# Predictions of a model fitted to DFT for materials that may not exist (not calculations)

## amorphous Si42Sc36C22 oxide
ML-r²SCAN results
remark: a learned potential made the glass
ε(0): 8

## triclinic Hf6Mg2SiNi3S16 (P-1)
ML-r²SCAN results
CBM effective mass: 1.0 m_e

## NaBr(NO2)2 (Fdd2)
ML-HSE results
electronic contribution to the dielectric constant: 2.5

## monoclinic Na3V2Si3As4SeO3 (P2_1/c)
ML-r2SCAN+rVV10 results
estimated band gap E_g: 0.1 eV

## junction between NaSbO3 and PbTi0.5Sn0.5O3, pseudomorphic on SrSnO3(001)
an ML model of a dielectric-dependent hybrid with spin–orbit coupling results
remark: this method failed a lab check
conduction band offset of PbSn0.5Ti0.5O3 with respect to NaSbO3: 1.7 eV

## Ba6YCr(BO3)6 (R-3)
ML-r2SCAN+U results
remark: without LO-TO splitting
ω_max(Γ): 1318 cm^-1

## orthorhombic RbAg2PbI5 (Cmcm)
ML-r2SCAN+rVV10 results
CBM effective mass: 0.5 m_e

## MgIn2SiN4 (I-42m)
ML-r²SCAN results
electronic contribution to the dielectric constant: 5.4